According to ML-DFT (r2SCAN), an amorphous SiO₂/HfO₂ stack with an oxide layer whose cations are 75% lithium and 25% lanthanum (remark: a learned potential made the glass; this method failed a lab check; the HfO2 is largely crystalline) has a V_t shift of -0.836 V.